Estimates, from a fitted model

compound | ML-estimated point of fusion [kelvins]
Dy2W3S12 1224
Eu2BrN 1543
K3LuF6 (space group Fm-3m) 1322
PrSc4Al2InNi2 1303
CsN7 486
SmPdPb 1482
Lu2Se3 2003
Ag5TeAsO4 933
Mn2Nd2O7 1988
SrY2S4 1942
SrClI 975
CaPd2Pb 1360
ScAsO3 1306
Sr3CoNi9F26 1362
K3Ba3PrI12 839
Rb3PW3O13 1139